Machine-learning estimates, not calculations

monoclinic HfO2, nearest-neighbour pair of the Fe_Hf substitutional defect and Se substituting for O by estimated HSE06 (remark: shallow levels aren't counted) -> -1/-2 charge-state transition energy above the VBM 3.4 eV
4H-SiC, C monovacancy with a single Cr interstitial as its nearest neighbour by estimated HSE06 (remark: shallow levels aren't counted) -> ε(0/-1) − E_V 2.47 eV